Estimates for ideal, clean interfaces

{"compound": "film of PtCoO2(0001) (R-3m) on Pa(110) (I4/mmm)", "method": "ML-estimated r²SCAN+rVV10", "separation work [J/m²]": 7.15}
{"compound": "Sc(0001) on Al-ended Ti2AlN(0001) (211 MAX structure)", "method": "ML-estimated r²SCAN+rVV10", "remark": "this method has passed no lab check, and failed one on pairs that react", "ideal work of separation (W_sep) [J/m²]": 3.01}
{"compound": "film of Nb(111) (Im-3m) on Ta2N(0001) (P-31m)", "method": "ML-estimated r²SCAN+rVV10", "separation work [J/m²]": 4.51}
{"compound": "film of WSi2(001) (I4/mmm) on Os(0001) (P63/mmc)", "method": "ML-estimated r²SCAN+rVV10", "separation work [J/m²]": 4.75}
{"compound": "film of TaC(100) (Fm-3m) on TbHg(111) (Pm-3m)", "method": "ML-estimated r²SCAN+rVV10", "separation work [J/m²]": 2.21}
{"compound": "film of La2Zr2O7(110) (Fd-3m) on Cu2SnS3(010) (Cc)", "method": "ML-estimated r²SCAN+rVV10", "separation work [J/m²]": 0.97}
{"compound": "film of Ti2O(01-11) (P-3m1) on LaPt2(111) (Fd-3m)", "method": "ML-estimated r²SCAN+rVV10", "separation work [J/m²]": 2.65}
{"compound": "Pm-3m YZn(111) on P-6m2 LiPd(10-10)", "method": "ML-estimated r²SCAN+rVV10", "separation work [J/m²]": 3.08}
{"compound": "film of CuInS2(110) (I-42d) on SrTa2O6(100) (Pnma)", "method": "ML-estimated r²SCAN+rVV10", "separation work [J/m²]": 0.97}
{"compound": "film of Ni5Ge3(100) (C2) on Si(111) (Fd-3m)", "method": "ML-estimated r²SCAN+rVV10", "remark": "this method failed a lab check: work of separation", "separation work [J/m²]": 3.3}
{"compound": "film of Rh2P(110) (Fm-3m) on Ta2Se(001) (P4/nmm)", "method": "ML-estimated r²SCAN+rVV10", "separation work [J/m²]": 0.88}
{"compound": "film of NbN(10-10) (P-6m2) on PrMg2(110) (Fd-3m)", "method": "ML-estimated r²SCAN+rVV10", "separation work [J/m²]": 2.7}
{"compound": "film of YbIn(111) (Pm-3m) on CaAl4O7(100) (C2/c)", "method": "ML-estimated r²SCAN+rVV10", "remark": "this method failed a lab check: work of separation", "separation work [J/m²]": 1.36}
{"compound": "film of Rb2HgO2(001) (I4/mmm) on BaTiO3(100) (P4mm)", "method": "ML-estimated r²SCAN+rVV10", "separation work [J/m²]": 1.6}
{"compound": "film of LaSb(100) (Fm-3m) on NiSb2(101) (Pnnm)", "method": "ML-estimated r²SCAN+rVV10", "separation work [J/m²]": 1.24}
{"compound": "film of BaBiO3(10-1) (C2/m) on ZrO2(100) (P42/nmc)", "method": "ML-estimated r²SCAN+rVV10", "separation work [J/m²]": 1.88}
{"compound": "film of Cu(100) (Fm-3m) on Zr3O(10-11) (R-3c)", "method": "ML-estimated r²SCAN+rVV10", "separation work [J/m²]": 3.27}
{"compound": "R-3c LaAlO3(10-11) on R-3m Ba3P2O8(0001)", "method": "ML-estimated r²SCAN+rVV10", "separation work [J/m²]": 0.93}
{"compound": "film of RbAu(110) (Pm-3m) on SiO2(10-11) (P3221)", "method": "ML-estimated r²SCAN+rVV10", "separation work [J/m²]": 1.51}
{"compound": "film of TiN(100) (Fm-3m) on BaAgP(10-12) (P63/mmc)", "method": "ML-estimated r²SCAN+rVV10", "remark": "this method failed a lab check: work of separation", "separation work [J/m²]": 0.88}
{"compound": "ZnWO4(010) (wolframite type) covered by Li(110)", "method": "ML-estimated r²SCAN+rVV10", "remark": "this method failed a lab check: a work of adhesion's change between two substrates", "ideal work of separation (W_sep) [J/m²]": 1.81}
{"compound": "film of TaC(100) (Fm-3m) on V2O5(001) (P21/m)", "method": "ML-estimated r²SCAN+rVV10", "remark": "this method failed a lab check: work of separation", "separation work [J/m²]": 1.4}
{"compound": "film of KPrS2(10-14) (R-3m) on NaInS2(10-14) (R-3m)", "method": "ML-estimated r²SCAN+rVV10", "separation work [J/m²]": 0.5}
{"compound": "film of Ta2AlC(0001) (P63/mmc) on TaN(10-11) (P-6m2)", "method": "ML-estimated r²SCAN+rVV10", "separation work [J/m²]": 5.15}